Compound & Symmetry & Case & Theory & Work function φ [eV] \\
\hline
TiAuP & C2/m & (201) surface & ML-PBEsol & 4.69 \\
NiCo2Ga4 & R-3m & (01-12) surface & ML-r2SCAN & 4.53 \\
HfTi2Fe5 & I4/mmm & (116) surface & ML-r2SCAN & 3.87 \\
Co$_7$Ge$_5$Pt$_{15}$ & R3m & (0001) slab & ML-r2SCAN & 4.98 \\
Nb$_4$Pd & R$\bar{3}$ & (0001) slab & ML-r2SCAN & 3.92 \\
CaPd$_3$Ge$_2$ & C2/m & (10$\bar{1}$) slab & ML-r2SCAN & 3.94 \\
La$_{12}$Mn$_5$C$_{15}$ & P$\bar{6}$2m & (11$\bar{2}$1) slab & ML-r2SCAN & 2.56 \\
MoZr$_2$N$_3$ & Immm & (103) slab & ML-PBEsol & 2.78 \\